Estimates for ideal, clean interfaces

According to ML-predicted r2SCAN+rVV10, Rh₂P (111)/Hf₅Te₄ (110) has an ideal work of separation (W_sep) of 1.81 J/m2.
According to ML-predicted r2SCAN+rVV10, PrMg (100)/Sc₂C (0001) has an ideal work of separation (W_sep) of 1.78 J/m2.
At the ML-predicted r2SCAN+rVV10 level, Hf₃Si₂ (110)/SrTl (111) shows an ideal work of separation (W_sep) of 2.39 J/m2.
According to ML-predicted r2SCAN+rVV10, Sc₂S₃ (001)/NaI (110) has an ideal work of separation (W_sep) of 0.47 J/m2.